Crystal	Space group	Functional	Highest phonon frequency ω_max [cm⁻¹]
CdGaSbS	R3m, rhombohedral	ML-r2SCAN+rVV10	333
lithium aluminum disulfide	I-42d, tetragonal	ML-r2SCAN	526
Fr2NaMn(BN)6	P2_1/c, monoclinic	ML-r2SCAN	1797
LiYSeTe	R3m, rhombohedral	ML-r2SCAN	285
PtAs4	Ccce, orthorhombic	ML-r2SCAN	264
MgSc3O8	C2, monoclinic	ML-r2SCAN+U	1003
Mg3AlSb3	Pnma	ML-r2SCAN	326
RbAuO	I4/mmm, tetragonal	ML-r2SCAN+rVV10	580
K2Ni3Se4	Fddd, orthorhombic	ML-r2SCAN+rVV10	287
Li2Al2Mo3O9	P2_1, monoclinic	ML-r2SCAN+U	789
KSrBiHfO6	F-43m, cubic	ML-r2SCAN	826
Zr2Ge	I4/mcm, tetragonal	ML-r2SCAN	259